Within ML-r²SCAN with HSE06 band edges, the NbGa3/Si(110) contact, with segregated Ge (remark: this method failed a lab check) is found to have an n-type Schottky barrier height of 0.5 eV.
the ErZn12/GaAs(110) contact was studied in ML-r²SCAN with HSE06 band edges (remark: this method failed a lab check; 4f levels left out), where its n-type Schottky barrier height equals 0.6 eV.